Surrogate-model predictions

Formula	Space group	System	Method	Result
zircon-type HfO$_4$Si	I4$_1$/amd	interstitial Ti diffusion, charge state +1	estimated HSE06	migration barrier 0.72 eV
AlN	-	Zn$_\text{Al}$–C$_\text{N}$ pair	ML-estimated HSE06	E$_b$ (neutral defects, energy released on pairing) 1.06 eV